A fitted model's guesses for materials that may not exist

KGeF3 (P21/m) / ML-r2SCAN+rVV10 / hole mass: 2.85 mₑ
Tl2VBrCl5 (Imm2) / ML-r2SCAN+U+rVV10 / hole mass: 1.86 mₑ
MnZn3Sb5P3O24 (P-4) / ML-r2SCAN+U / hole mass: 18.0 mₑ
Mg3Zn3Hg6P8 (P-3m1) / ML-HSE06 with spin-orbit coupling where it matters, averaged at 300 K, over all directions / average effective mass of holes with the HSE06 hybrid functional: 0.41 mₑ
CaGeSe2 (Cc) / ML-r2SCAN / hole mass: 0.50 mₑ
C2H10F10Na2Pu2 (C2/c) / ML-r2SCAN+rVV10 / hole mass: 48 mₑ
tripotassium phosphate (K3PO4) (P2_13) / ML-r2SCAN / hole mass: 25.0 mₑ
Ag2MgSnSe4 (I-42m) / ML-r2SCAN+rVV10 / hole mass: 0.79 mₑ
C12H15Cl2NO2S (Cc) / ML-r2SCAN+rVV10 / hole mass: 14.6 mₑ
KSc(CO3)2 (C2/c) / ML-r2SCAN / hole mass: 4.0 mₑ
C10H10F2Cl6O6 (P21/c) / ML-r2SCAN+rVV10 / hole mass: 9.8 mₑ
Ba2YWO6 (I4/mmm) / ML-r2SCAN+U / hole mass: 4.0 mₑ
PdIn2Se4 (I4/m) / ML-r2SCAN+rVV10 / hole mass: 1.34 mₑ
RbTeOF3 (P4_2/n) / ML-r2SCAN / hole mass: 6.2 mₑ
Rb2GaI3 (Immm) / ML-r2SCAN+rVV10 / hole mass: 1.18 mₑ
Pb2VO(SeO3)3 (P2_1/c) / ML-r2SCAN+U / hole mass: 11.7 mₑ
CsSnGeSiP3 (C2/m) / ML-r2SCAN+rVV10 / hole mass: 1.17 mₑ
Sr2CaAl3Sb3N2 (P2_1) / ML-r2SCAN+rVV10 / hole mass: 0.47 mₑ
K2SnCl6 (P-1) / ML-r2SCAN+rVV10 / hole mass: 3.3 mₑ
Zn2ScIrO6 (P2_1/c) / ML-r2SCAN / hole mass: 3.7 mₑ
C9H9BrN2O4 (P21) / ML-r2SCAN+rVV10 / hole mass: 8.3 mₑ
SrMn3In4Fe3O15 (P1) / ML-r2SCAN+U / hole mass: 3.04 mₑ
BaHg4F10 (I4/m) / ML-r2SCAN / hole mass: 9.4 mₑ
SrCa3Ti12Hg2Pb6O36 (I4mm) / ML-r2SCAN / hole mass: 1.12 mₑ